Estimates, from a fitted model

For each compound: ML-estimated forbidden gap [eV]; ML-estimated heat conductivity [W/(m K)]; ML-estimated highest phonon frequency [cm⁻¹]
Cd3.6HgTe5Zn0.4 is 0.91 1.1 175
Ca3Ge3ClS8 is 2.93 1.3 440
Zn0.96Ni0.04S is 3.43 9 326
InPSeO3 is 3.44 2.9 1044
Dy0.8Y0.2ClO is 5.58 2.3 538
PrHI2 is 3.57 2.0 789
Cd0.9Mg0.1Se is 1.97 3.1 267
Y3K7SbF21 is 7.50 1.5 554
Cs0.96K0.04YbSe2 is 2.09 1.2 178
Sm3NaSiS7 is 2.79 0.9 515
Ge0.1Te0.06Pb0.94Se0.9 is 0.25 0.8 77.3
Ge0.64Si0.36S2 is 3.46 3.2 545
ordered TlIn0.5Al0.5Te2 (space group I4/mcm) is 1.04 0.43 306
YbMn2Sb1.94Sn0.06 is 0.37 3.0 203
K2FePb3Se8 is 0.94 0.57 257
Zn2I2O7 is 3.89 1.1 791